Values estimated by a neural network for known or invented materials (not simulated directly):

We ran ML-r2SCAN+U and HSE06 on CuFeW2O8 [P-1] and found that its static dielectric constant is 18.1.
We ran ML-r²SCAN on magnesium scandium gallium oxide (MgScGaO4) [Imma] and found that its static dielectric constant is 11.9.
We ran ML-r²SCAN on Hf3Ti2Te2PbO18 [Cmc21] and found that its static dielectric constant is 24.9.
We ran ML-r²SCAN on W2Si3As3S4 [P-6] and found that its static dielectric constant is 9.5.
We ran ML-r²SCAN on Ag2InBO4 [I-4] and found that its static dielectric constant is 13.5.
We ran ML-r2SCAN and HSE06 on barium actinium technetium oxide (Ba2AcTcO6) [C2/m] and found that its static dielectric constant is 29.8.
We ran ML-r2SCAN and HSE06 on LiBaZnInF6 [F-43m] and found that its static dielectric constant is 29.2.
We ran ML-r²SCAN on Ca4CuAsS3 [P63/mmc] and found that its static dielectric constant is 13.8.
We ran ML-r²SCAN on cesium gold iodide (Cs7AuI8) [P63mc] and found that its static dielectric constant is 5.79.
When K2PuSbTe4 [P2/m] is calculated with ML-r2SCAN and r2SCAN+rVV10, the static dielectric constant is 22.2.
We ran ML-r²SCAN on C7H16N2O9 [P21212] and found that its static dielectric constant is 4.44.
When zinc indium selenide (ZnIn2Se4) [I-42m] is calculated with ML-r2SCAN and r2SCAN+rVV10, the static dielectric constant is 10.2.
We ran ML-r2SCANh on TaGaPtPb2O10 [Pbcn] and found that its static dielectric constant is 22.4.
We ran ML-r2SCAN+U and HSE06 on SrTe2F6 [P-31m] and found that its static dielectric constant is 9.4.
We ran ML-r2SCAN+U, with HSE06's ε∞ on strontium indium oxide (SrIn4O8) [P21] and found that its static dielectric constant is 14.3.
We ran ML-r2SCAN+D4 on LuAsO3 [Pna21] and found that its static dielectric constant is 10.6.
We ran ML-r2SCAN and r2SCAN+rVV10 on barium silver yttrium telluride (BaAgYTe3) [P21/m] and found that its static dielectric constant is 13.9.
We ran ML-r²SCAN on Lu5ScN6 [C2/m] and found that its static dielectric constant is 83.
When potassium oxide (K4O9) [C2/m] is calculated with ML-r2SCAN+U and PBEsol+U, the static dielectric constant is 7.3.
When Sr(OH)Cl [Pnma] is calculated with ML-r²SCAN, the static dielectric constant is 7.4.
When lead hafnium titanium oxide (Pb4Hf3TiO12) [Pm] is calculated with ML-HSE, the static dielectric constant is 66.
When TmVO3 [Pnma] is calculated with ML-r2SCAN+U and HSE06, the static dielectric constant is 17.5.
We ran ML-r²SCAN on magnesium protactinium plutonium oxide (Mg2PaPuO8) [Cmmm] and found that its static dielectric constant is 18.6.
When Si2O(BO3)2 [C2] is calculated with ML-r²SCAN, the static dielectric constant is 3.93.
We ran ML-PBEsol+U on Mn4CdGa4TeS10 [P-1] and found that its static dielectric constant is 9.7.
We ran ML-r2SCANh on Sr2InSbO6 [Fm-3m] and found that its static dielectric constant is 20.0.
We ran ML-r2SCAN, with HSE06's ε∞ on calcium gallium tin oxide (Ca2Ga2Sn2O9) [Pbcn] and found that its static dielectric constant is 10.9.
We ran ML-r2SCANh on barium tungsten oxide (BaWO4) [Cmc21] and found that its static dielectric constant is 37.8.
We ran ML-r2SCAN and r2SCAN+rVV10 on Rb3SbS7 [I-43m] and found that its static dielectric constant is 7.2.
When K2LiGaP2 [Ibam] is calculated with ML-r²SCAN, the static dielectric constant is 10.8.
When mercury beryllium selenide (HgBeSe2) [I-42d] is calculated with ML-r2SCANh, the static dielectric constant is 13.9.
When MgBeTe2 [P-4m2] is calculated with ML-r2SCAN and r2SCAN+rVV10, the static dielectric constant is 8.1.